All values below are estimates from a machine-learned model of what the named method would give, not calculations or measurements. Some random noise has been added.

Applied to Sn on Ge's site next to interstitial Hf in zinc-blende SiGe (F-43m, an ordered alloy), ML-predicted HSE06 gives the binding energy (positive if they attract) (between neutral defects) as about 0.6 eV.
Estimated association energy for neutral pair from neutral constituents (energy released on pairing) for a defect pair of a Ni interstitial defect and a Sc interstitial defect in zinc-blende SiGe (atomically ordered alloy) (ML-predicted HSE06): 1.5 eV.
Evaluating the association energy for neutral pair from neutral constituents (positive if bound) for a substitutional antimony impurity next to interstitial tantalum in Ge (germanium) with ML-predicted HSE06 gives about 0.4 eV.
At the ML-predicted HSE06 level, the interstitial binding energy (relative to the existing neutral cluster and a distant neutral interstitial, positive if bound) for the Na interstitial trapped by the vacancy-dopant cluster PV in Si is 2.6 eV.
According to ML-predicted HSE06, the incremental binding energy (separate cluster and interstitial minus the combined complex, all neutral) for one O atom in an interstitial position added to a vacant site bordered by three Be in substitutional positions in germanium equals 3.3 eV.
When the (Au<sub>Si</sub>–Ti<sub>i</sub>) defect complex in diamond cubic Si is treated with ML-predicted HSE06, the pair binding energy for neutral defects (positive = bound) is about 2.22 eV.
Estimated complex binding energy for neutral pair from neutral constituents (positive if bound) for a Ge monovacancy complexed with Cu on the Si site in zinc blende SiGe (chemically ordered alloy) (ML-predicted HSE06): 1.52 eV.
Method: ML-predicted HSE06; property: interstitial binding energy (relative to the existing neutral cluster and a distant neutral interstitial, positive if bound); structure: the Ta_i defect bound to the PV cluster in diamond-cubic Ge (Fd-3m); value: 3.7 eV.
Applied to a Si_Ge-Cu_Ge pair in α-germanium, ML-predicted HSE06 gives the complex binding energy (neutral pair from neutral constituents, positive if bound) as 0.16 eV.
Based on ML-predicted HSE06, the pair binding energy (isolated defects minus complex) for neutral pair from neutral constituents for B_{Ge}–B_{Ge} in diamond-cubic germanium is estimated at -0.44 eV.
The value we adopt for the ML-predicted HSE06 interstitial trapping energy of the Cr_i defect added to a vacancy whose nearest neighbours include three Se in Ge (remark: all defects neutral) is 1.5 eV.
Evaluating the binding energy (neutral defects, positive = bound) for a defect pair of an Al substitutional and vanadium in an interstitial position in α-germanium with ML-predicted HSE06 gives 0.9 eV.
ML-predicted HSE06 predicts the binding energy Eb (isolated defects minus complex) for neutral pair from neutral constituents for interstitial C next to interstitial Zn in diamond cubic Si (Fd-3m) to be about 1.4 eV.
